Estimates from a network trained on simulations for materials that may not exist (not first-principles results).

compound & method & remark & ΔVth [V] \\
\hline
SiO2/HfO2 (amorphous, oxide dipole layer with Dy/Ti = 50/50) & ML-r2SCAN & a learned potential made the glass; this method failed a lab check; the HfO2 is largely crystalline & -0.193 \\
SiO2/HfO2 (amorphous, oxide dipole layer with Gd/Ba = 75/25) & ML-r2SCAN & a learned potential made the glass; this method failed a lab check; the HfO2 is largely crystalline & -0.748 \\
a-SiO2/GeO_x/a-HfO2 (3.6×10¹⁴ Ge atoms/cm² in the interlayer) & ML-r2SCAN & a learned potential made the glass; this method failed a lab check; the HfO2 is largely crystalline & -0.060 \\
SiO2/HfO2 (amorphous, oxide dipole layer with Sm/Dy = 75/25) & ML-r2SCAN & a learned potential made the glass; this method failed a lab check; the HfO2 is largely crystalline & -0.474 \\
SiO2/HfO2 (amorphous, oxide dipole layer with Al/Ge = 75/25) & ML-r2SCAN & a learned potential made the glass; this method failed a lab check; the HfO2 is largely crystalline & 0.176 \\
amorphous SiO2/HfO2 with an oxide layer of 50% Ac and 50% Hg & ML-r2SCAN & a learned potential made the glass; this method failed a lab check; the HfO2 is largely crystalline & -0.789 \\
a-SiO2/a-HfO2 heterostructure with a ternary oxide interlayer of 50 cation% Al and 50 cation% Ta at a cation sheet density of 10.9×10¹⁴ cm⁻² & ML-r2SCAN & a learned potential made the glass; this method failed a lab check; the HfO2 is largely crystalline & 0.065 \\
SiO2/HfO2 (amorphous, oxide dipole layer with Pm/Nb = 75/25) & ML-r2SCAN & a learned potential made the glass; this method failed a lab check; the HfO2 is largely crystalline & -0.404 \\
SiO2/HfO2 (amorphous, oxide dipole layer with V/Na = 75/25) & ML-r2SCAN & a learned potential made the glass; this method failed a lab check; the HfO2 is largely crystalline & -0.726 \\
amorphous SiO2/HfO2 with an oxide layer of 50% W and 50% La & ML-r2SCAN & a learned potential made the glass; this method failed a lab check; the HfO2 is largely crystalline & -0.414 \\
SiO2/HfO2 (amorphous, oxide dipole layer with Y/Ac = 75/25) & ML-r2SCAN & a learned potential made the glass; this method failed a lab check; the HfO2 is largely crystalline & -0.459 \\
SiO2/HfO2 (amorphous, oxide dipole layer with Nb/Tl = 50/50) & ML-r2SCAN & a learned potential made the glass; this method failed a lab check; the HfO2 is largely crystalline & -0.640 \\
SiO2/HfO2 (amorphous, oxide dipole layer with Pr/Ta = 50/50) & ML-r2SCAN & a learned potential made the glass; this method failed a lab check; the HfO2 is largely crystalline & -0.326 \\
a-SiO2/a-HfO2 heterostructure with a ternary oxide interlayer of 50 cation% In and 50 cation% Lu at a cation sheet density of 10.9×10¹⁴ cm⁻² & ML-r2SCAN & a learned potential made the glass; this method failed a lab check; the HfO2 is largely crystalline & -0.171 \\
SiO2/HfO2 (amorphous, oxide dipole layer with Ca/Sm = 75/25) & ML-r2SCAN & a learned potential made the glass; this method failed a lab check; the HfO2 is largely crystalline & -0.793 \\
SiO2/HfO2 (amorphous, oxide dipole layer with Gd/Pr = 75/25) & ML-r2SCAN & a learned potential made the glass; this method failed a lab check; the HfO2 is largely crystalline & -0.496 \\
SiO2/HfO2 (amorphous, oxide dipole layer with V/Nb = 75/25) & ML-r2SCAN & a learned potential made the glass; this method failed a lab check; the HfO2 is largely crystalline & -0.245 \\
SiO2/HfO2 (amorphous, oxide dipole layer with Y/Mg = 75/25) & ML-r2SCAN & a learned potential made the glass; this method failed a lab check; the HfO2 is largely crystalline & -0.390 \\
SiO2/HfO2 (amorphous, oxide dipole layer with Ca/Ge = 75/25) & ML-r2SCAN & a learned potential made the glass; this method failed a lab check; the HfO2 is largely crystalline & -0.689 \\
amorphous SiO2/HfO2 with an oxide layer of Tl & ML-r2SCAN & a learned potential made the glass; this method failed a lab check; the HfO2 is largely crystalline & -1.157 \\
SiO2/HfO2 (amorphous, oxide dipole layer with Eu/Sc = 50/50) & ML-r2SCAN & a learned potential made the glass; this method failed a lab check; the HfO2 is largely crystalline & -0.275 \\
amorphous SiO2/HfO2 with an oxide layer of 75% Te and 25% Ho & ML-r2SCAN & a learned potential made the glass; this method failed a lab check; the HfO2 is largely crystalline & -0.687 \\
SiO2/HfO2 (amorphous, oxide dipole layer with Mg/Yb = 50/50) & ML-r2SCAN & a learned potential made the glass; this method failed a lab check; the HfO2 is largely crystalline & -0.306 \\
SiO2/HfO2 (amorphous, oxide dipole layer with Mo/Hg = 75/25) & ML-r2SCAN & a learned potential made the glass; this method failed a lab check; the HfO2 is largely crystalline & -0.533 \\